Approximate values from a learned model:

ML-r²SCAN+rVV10 run on amorphous Ge22La56Si22 (remark: a learned potential made the glass) finished: Young's modulus = 49.9 GPa
ML-r²SCAN+rVV10 run on amorphous Hf0.45Sr0.24Ti0.2Al0.11O1.705 (remark: a learned potential made the glass) finished: Young's modulus = 106 GPa